a (111)-oriented eta-Ti3Cr3O surface was studied in ML-DFT-r2SCAN, where its hydrogen adsorption energy calculated with the r²SCAN functional equals -1.36 eV. a (210)-oriented Ti2BeAlGa2 surface (#62) was studied in an ML model of the study of adsorption in HSE06 (starting from r2SCAN's structures), where its HSE06 adsorption energy of CO equals -1.89 eV.